# Values estimated by a neural network

When Ag(111) on a ZnGa₂O₄(001) substrate is calculated with ML-r²SCAN+rVV10 with HSE06 band edges, the electron barrier is 1.2 eV.
When Bi(0001) on a CaO(001) substrate is calculated with ML-r²SCAN+rVV10 with HSE06 band edges, the electron barrier is 3.6 eV.